Estimated by a model fitted to DFT

P4/nmm AgLaOS (001)/R-3m copper indium oxide (11-20) stack / ML-predicted r²SCAN+rVV10 / work of interfacial separation: 1.16 J m⁻²
Cmc2$_1$ disilicon dinitride oxide (100)/Fm-3m potassium selenide (110) stack / ML-predicted r²SCAN+rVV10 / work of interfacial separation: 1.31 J m⁻²